Estimates, from a fitted model

For each compound: ML-estimated fundamental gap [electronvolts]; ML-estimated thermal conductivity [W/(m K)]; ML-estimated atomic volume Ω [Å^3]
Mn0.99Ca0.01O, 3.83, 7.4, 11.1
ZrW1.85Mo0.15O8 (P2_13), 3.88, 3.7, 17.5
Ga1.5Sb0.5Te0.06, 0.76, 10, 23
Ba2GdInS5, 2.90, 1.0, 26
V3Ce(PbO4)3, 2.31, 1.3, 14.9
BaCuSO, 1.51, 1.7, 19.9
Cu4Ag2Ge2PtSe8, 0.86, 0.73, 22
EuMgSnSe4, 1.81, 1.0, 28